Neural-network predictions for materials that may not exist:

Within ML-DFT-r2SCAN, BaSi3 on amorphous ZrO2 with 7 O/nm² between them (remark: a learned potential made the glass; this method failed a lab check) is found to have an effective work function (EWF) of 3.73 eV.
an AlSr/Al2O3 gate stack was studied in ML-DFT-r2SCAN (remark: a learned potential made the glass; this method failed a lab check), where its effective work function (EWF) equals 3.27 eV.
Within ML-DFT-r2SCAN, a Pt3Y/HfO2 gate stack (remark: a learned potential made the glass; this method failed a lab check) is found to have an effective work function (EWF) of 4.35 eV.
Within ML-DFT-r2SCAN, a Zn3Rh/Al2O3 gate stack (remark: a learned potential made the glass; this method failed a lab check) is found to have an effective work function (EWF) of 3.79 eV.